Estimates for ideal, clean interfaces

{"formula": "I4/mmm TiGa3(101) on P21/c HfO2(11-1)", "xc": "estimated r2SCAN+rVV10", "remark": "this method failed a lab check: work of separation", "work of separation [J/m²]": 1.12}
{"formula": "cubic Fe (110)/tetragonal ZnCN2 (110) stack", "xc": "estimated r2SCAN+rVV10", "remark": "this method failed a lab check: work of separation", "work of separation [J/m²]": 1.2}
{"formula": "cubic CoAl (110)/cubic Nb3Sn (110) stack", "xc": "estimated r2SCAN+rVV10", "work of separation [J/m²]": 3.89}
{"formula": "La (111) on Sn-ended Ti2SnC (0001)", "xc": "estimated r2SCAN+rVV10", "remark": "this method has passed no lab check, and failed one on pairs that react", "work of separation [J/m²]": 2.67}